Estimates for ideal, clean interfaces

Task: estimate the ML-estimated r²SCAN+rVV10 result for Co(100) [Fm-3m] on a FeSe2(010) [Pnnm] substrate (remark: this method failed a lab check: work of separation).
Answer: work of separation W_sep 2.2 J/m2

Task: estimate the ML-estimated r²SCAN+rVV10 result for YSi2(10-11) [P6/mmm] on a Zr5Te4(100) [I4/m] substrate.
Answer: work of separation W_sep 1 J/m2

Task: estimate the ML-estimated r²SCAN+rVV10 result for P-62m Pd2Ge(10-10) on P63/mmc InSe(0001) (remark: this method failed a lab check: work of separation).
Answer: work of separation W_sep 0.8 J/m2

Task: estimate the ML-estimated r²SCAN+rVV10 result for ScRh3(100) [Pm-3m] on a GeSe(100) [Pnma] substrate (remark: this method failed a lab check: work of separation).
Answer: work of separation W_sep 2.4 J/m2

Q: What does ML-estimated r²SCAN+rVV10 give for HoRh(100) [Pm-3m] on a LiRhO2(10-14) [R-3m] substrate (remark: this method failed a lab check: work of separation)?
A: The work of separation W_sep is 3.5 J/m2.

Q: What does ML-estimated r²SCAN+rVV10 give for Pbam Ti9Se2(010) on Fm-3m KCl(100) (remark: this method failed a lab check: work of separation)?
A: The work of separation W_sep is 0.4 J/m2.

Q: What does ML-estimated r²SCAN+rVV10 give for NiSb2(010) [Pnnm] on an Ir(111) [Fm-3m] substrate?
A: The work of separation W_sep is 2.5 J/m2.

Q: What does ML-estimated r²SCAN+rVV10 give for TmIn3(110) [Pm-3m] on a ScB12(110) [Fm-3m] substrate?
A: The work of separation W_sep is 2.6 J/m2.

Task: estimate the ML-estimated r²SCAN+rVV10 result for TaON(100) [P21/c] on a HfO2(010) [Pbca] substrate.
Answer: work of separation W_sep 3.7 J/m2

Task: estimate the ML-estimated r²SCAN+rVV10 result for ScPt3(110) [Pm-3m] on an InSe(0001) [P63/mmc] substrate (remark: this method failed a lab check: work of separation).
Answer: work of separation W_sep 1.4 J/m2

Q: What does ML-estimated r²SCAN+rVV10 give for CuAu(101) on Sc-ended ScB2(11−21) (aluminium diboride structure) (remark: this method has passed no lab check, and failed one on pairs that react)?
A: The work of separation W_sep is 2.4 J/m2.

Q: What does ML-estimated r²SCAN+rVV10 give for AgInS2(110) [I-42d] on a SrMg2Sb2(0001) [P-3m1] substrate?
A: The work of separation W_sep is 0.9 J/m2.

Q: What does ML-estimated r²SCAN+rVV10 give for CuTe(001) [Pmmn] on a MoP2(010) [Cmc21] substrate?
A: The work of separation W_sep is 0.3 J/m2.

Task: estimate the ML-estimated r²SCAN+rVV10 result for Cu3Au(111) on TiO2(001) (anatase structure) (remark: this method failed a lab check: a work of adhesion's change between two substrates).
Answer: work of separation W_sep 1 J/m2

Task: estimate the ML-estimated r²SCAN+rVV10 result for PtTe(0001) [R-3m] on a PdCoO2(01-12) [R-3m] substrate.
Answer: work of separation W_sep 0.8 J/m2

Task: estimate the ML-estimated r²SCAN+rVV10 result for ScPt(110) [Pm-3m] on a TaC(100) [Fm-3m] substrate.
Answer: work of separation W_sep 2.6 J/m2

Task: estimate the ML-estimated r²SCAN+rVV10 result for Cr2AlC(0001) [P63/mmc] on a K3As(10-10) [P63/mmc] substrate (remark: this method failed a lab check: work of separation).
Answer: work of separation W_sep 0.9 J/m2

Q: What does ML-estimated r²SCAN+rVV10 give for Mo3Si(100) [Pm-3n] on a MnAs(10-10) [P63/mmc] substrate?
A: The work of separation W_sep is 2.9 J/m2.

Task: estimate the ML-estimated r²SCAN+rVV10 result for Pm-3m ErMg(100) on Cmcm ScSi(111).
Answer: work of separation W_sep 2.3 J/m2

Task: estimate the ML-estimated r²SCAN+rVV10 result for Nb5Si3(100) [I4/mcm] on a Ru4Si3(001) [Pnma] substrate.
Answer: work of separation W_sep 4.2 J/m2

Q: What does ML-estimated r²SCAN+rVV10 give for AgCuS(001) [Cmcm] on an AlP(111)A [F-43m] substrate?
A: The work of separation W_sep is 2.3 J/m2.

Task: estimate the ML-estimated r²SCAN+rVV10 result for CuSe2(101) [Pnnm] on a CsBr(110) [Pm-3m] substrate (remark: this method failed a lab check: work of separation).
Answer: work of separation W_sep 0.3 J/m2

Task: estimate the ML-estimated r²SCAN+rVV10 result for the Cu(001)–K2NiF4-structured Sr2TiO4(001) interface (remark: this method failed a lab check: a work of adhesion's change between two substrates).
Answer: work of separation W_sep 1.1 J/m2

Task: estimate the ML-estimated r²SCAN+rVV10 result for the Tl(0001)–rhenium diboride-structured ReB2(10−10) interface (remark: this method has passed no lab check, and failed one on pairs that react).
Answer: work of separation W_sep 2.1 J/m2

Q: What does ML-estimated r²SCAN+rVV10 give for PtP2(100) [Pa-3] on a ZnSe(110) [F-43m] substrate?
A: The work of separation W_sep is 0.9 J/m2.

Task: estimate the ML-estimated r²SCAN+rVV10 result for Fm-3m ErAs(100) on P63/mmc Cd(10-10).
Answer: work of separation W_sep 1 J/m2

Task: estimate the ML-estimated r²SCAN+rVV10 result for HoRh(110) [Pm-3m] on a CuGaS2(101) [I-42d] substrate (remark: this method failed a lab check: work of separation).
Answer: work of separation W_sep 2.2 J/m2

Task: estimate the ML-estimated r²SCAN+rVV10 result for VN(100) [Fm-3m] on a Pd4Se(110) [P-421c] substrate.
Answer: work of separation W_sep 2.3 J/m2

Q: What does ML-estimated r²SCAN+rVV10 give for TiB2(10-12) [P6/mmm] on a PdGa(100) [P213] substrate?
A: The work of separation W_sep is 2.9 J/m2.

Task: estimate the ML-estimated r²SCAN+rVV10 result for Cu(110) [Fm-3m] on a TaSb2(20-1) [C2/m] substrate.
Answer: work of separation W_sep 2.2 J/m2

Q: What does ML-estimated r²SCAN+rVV10 give for Pnma ZrPtGe(001) on Pm-3m TbZn(110)?
A: The work of separation W_sep is 3.1 J/m2.

Task: estimate the ML-estimated r²SCAN+rVV10 result for YBO3(100) [Cmcm] on a HfSiO4(101) [I41/amd] substrate.
Answer: work of separation W_sep 2.4 J/m2